Properties predicted by machine learning for known or invented materials.

ML-r2SCAN predicts that Y$_2$NiIr$_3$Si$_4$ (P$\bar{4}$m2) has a L* of 76. ML-r2SCAN shifted to the HSE06 gap gives La$_3$LiO$_6$ (Cmc2$_1$) a photon energy hν at the 10 per micron onset of direct absorption of 3.3 eV. ML-r2SCAN+rVV10 shifted to the HSE06 gap gives Tl$_5$Sc$_2$S$_4$Br$_9$ (Immm) an ideal solar conversion efficiency of a 0.5 micron thick PV cell without phonon-assisted absorption of 5 %. ML-r2SCAN+U gives Rb$_9$V$_{11}$P$_4$O$_{38}$ (I4/m) a Curie–Weiss temperature of -13 K. ML-r2SCAN predicts that Sc$_2$Ag$_3$Fe$_5$ (Ibam) has an energy of the lowest-lying plasmon of 11 eV. ML-r2SCAN predicts that Cd$_5$Ag$_2$Se$_5$S (Pc) has a conduction-band polaron binding energy of 8 meV. ML-r2SCAN predicts that Ag2NiAl (R3m) has a luminous transmittance of a 10 nm thick film of 34 %. ML-r2SCAN with HSE06 band edges gives Sb on Si's site in BeZnSi2As4 (I-4) (in the growth that favours it most) (remark: further charges may be stable) a defect formation energy ΔH$_D$,q (q = +1, E$_F$ = E$_V$) of 0.1 eV. ML-r2SCAN gives Mg$_3$Ga$_5$Ir$_3$Pd$_2$Au$_2$ (Cm) an ε$_2$^inter(0.5 eV) of 66. ML-r2SCAN predicts that LuTeF (R-3m) has an energy spacing of the two uppermost valence bands of 0.01 eV. ML-r2SCAN gives Sc$_7$TaGa$_2$Si$_2$O$_{20}$ (I$\bar{4}$) a minimum lattice thermal conductivity κ$_{min}$ of 1.8 W/mK. ML-r2SCAN+rVV10 gives Sm$_6$CoCa$_2$ (P$\bar{6}$2m) (remark: 4f moments left out) a degree of spin polarization of the current of 3 %. ML-r2SCAN gives Ac$_4$B$_2$Se$_3$O$_6$ (P$\bar{3}$) a m$_e$* (∥ ab) of 1.2 mₑ. ML-r2SCAN predicts that PdAu6Zn2 (C2/m) has an abs. cross section per particle volume (small sphere in water, 400–700 nm) of 27 μm²/μm³. ML-r2SCAN with spin–orbit coupling predicts that NaLiTiS$_3$ (R$\bar{3}$c) has a spin splitting of the valence band of 0.0 meV. ML-r2SCAN+U predicts that K3WCl2F6 (C2/m) has a net magnetization of 0.08 Bohr magnetons per atom. ML-r2SCAN gives YAlB$_6$Ir$_9$ (P6/mmm) a Young modulus of 343 GPa. ML-r2SCAN+U predicts that LaMnVO$_6$ (P$\bar{3}$1c) has a m$_e$* (DOS) of 6 mₑ. ML-r2SCAN gives Cr$_2$NbCu$_2$Zn$_2$ (P1) a crystal binding energy relative to isolated atoms of 3.5 eV atom⁻¹. ML-r2SCAN+rVV10 shifted to the HSE06 gap gives CsCdPuS$_3$ (Cmcm) a RI (long-wavelength limit) of 2.2. ML-r2SCAN gives SrNiIn (Pnma) a modulus of hydrostatic compression of 52 GPa. ML-r2SCAN predicts that CaBe$_5$ (P6/mmm) has a root mean square (RMS) electron velocity on the Fermi surface of 6.5 ×10⁵ m/s. ML-r2SCAN gives Sc$_4$ZnC$_2$Bi (P$\bar{6}$m2) a smallest eigenvalue of the unscreened plasma frequency tensor of 0.6 eV. ML-r2SCAN+rVV10 with HSE06 band edges gives orthorhombic BaNb$_2$O$_6$(010) covered by hexagonal GaS(0001) a CBM of GaS relative to BaNb$_2$O$_6$ of -0.4 eV. ML-r2SCAN gives TaMoNi (P4/nmm) a smallest eigenvalue of the unscreened plasma frequency tensor of 3.8 eV. ML-r2SCAN+rVV10 gives ScCoPdZn (P4/nmm) a maximum local magnetic moment of 1.3 μ_B. ML-r2SCAN gives Ni$_6$Zn$_2$CN (P4/mmm) a Debye temperature T$_D$ of 451 K. ML-r2SCAN gives La$_5$O$_2$NSe$_4$ (C2/m) (at 300 K) a phonon thermal conductivity parallel to c of 1.8 W/mK. ML-r2SCAN gives Nb14IrIn (P4/mmm) an ε$_2$^inter(0.5 eV) of 127. ML-r2SCAN+rVV10 predicts that Ba$_{12}$SeSi$_3$S$_{20}$ (Pm) has a pressure derivative of the band gap of -16 meV/GPa. ML-r2SCAN predicts that Zn$_4$MnP$_4$Te (Imm2) has a F$_{vib}$(200 K) of 16 meV atom⁻¹. ML-r2SCAN+rVV10 gives CuInGeTe$_4$ (I$\bar{4}$) (at 300 K) a lattice thermal conductivity at a grain size of 100 nm of 2.2 W/mK.